Compound, Space group, Case, Theory, Remark, Result
amorphous Si49K35Na16 oxide, -, -, ML-r2SCAN+rVV10, a learned potential made the glass, Young's modulus 38 GPa
GeSe2, "Fdd2, #43", gallium on the germanium site (Ga_Ge), "an ML model of the study of a defect (r2SCAN+rVV10, against HSE06's band edges, with one trapped carrier's self-interaction removed)", further charges may be stable, "defect's formation energy in mid-gap, under the growth that favours it 0.3 eV"
Fd-3m Ge(100) on P42/mnm TiO2(100), -, -, ML-r2SCAN+rVV10, this method failed a lab check, work of separation 0.8 J/m²
YAg2Zn3, P6/mmm, -, ML-DFT (r2SCAN), -, resistivity at 300 K 17 μΩ cm
amorphous lanthanum hafnium oxide (La0.77Hf0.23O1.615), -, -, ML-DFT (r2SCAN), a learned potential made the glass, static dielectric constant 25
La, I41/amd, dilute Sn solute, ML-DFT (r2SCAN), -, heat of solution from its element -1.9 eV
amorphous Cr89Cu11, -, -, ML-DFT (r2SCAN), a learned potential made the glass, density 6.8 g/cm³
CaCu8Al4, "I4/mmm, #139", -, ML-DFT (r2SCAN), -, plasma frequency 5.3 eV